Rough figures, taken from calculations and perturbed at random

{"formula": "monoclinic ZrO2", "case": "Cu atom at an interstitial site in charge state +2, unpaired electrons: 1", "xc": "approximate r2SCAN", "long-range migration barrier (in all three dimensions) [eV]": 3.24}
{"formula": "bulk hexagonal BN", "case": "+2 state of Be in interstitial configuration", "xc": "approximate r2SCAN", "migration barrier (within the (0 0 1) plane) [eV]": 0.31}
{"formula": "GeO2", "case": "P_int with charge +3, rutile", "xc": "approximate r2SCAN", "migration barrier (in all three dimensions) [eV]": 2.94}